Machine-learning estimates, not calculations

compound  functional  remark  result
Sc2C(0001) (P-3m1)/TaN(10-10) (P-62m) interface  ML-estimated r2SCAN+rVV10  -  ideal work of separation (W_sep) 3.76 J m⁻²
Ti5Al2C3(0001) (R-3m)/CaMg2Bi2(0001) (P-3m1) interface  ML-estimated r2SCAN+rVV10  this method failed a lab check: work of separation  ideal work of separation (W_sep) 2.23 J m⁻²
P4/nmm InBi(001) on P-31m BaSb2O6(10-12)  ML-estimated r2SCAN+rVV10  this method failed a lab check: work of separation  ideal work of separation (W_sep) 0.45 J m⁻²
V3B4(112) (Immm)/Ba2ZnAs2(010) (Ibam) interface  ML-estimated r2SCAN+rVV10  this method failed a lab check: work of separation  ideal work of separation (W_sep) 1.16 J m⁻²
P63/mmc Ru(0001) on P63/mmc MoSe2(0001)  ML-estimated r2SCAN+rVV10  this method failed a lab check: work of separation  ideal work of separation (W_sep) 1.49 J m⁻²
Tl(0001)–YTaO4(−111) interface  ML-estimated r2SCAN+rVV10  this method failed a lab check: a work of adhesion's change between two substrates  separation work 0.44 J m⁻²
P42/mnm MoO2(101) on Pm-3m TiRe(110)  ML-estimated r2SCAN+rVV10  -  ideal work of separation (W_sep) 3.86 J m⁻²
Zn(0001) (P63/mmc)/BaSiN2(010) (Cmce) interface  ML-estimated r2SCAN+rVV10  this method failed a lab check: work of separation  ideal work of separation (W_sep) 0.51 J m⁻²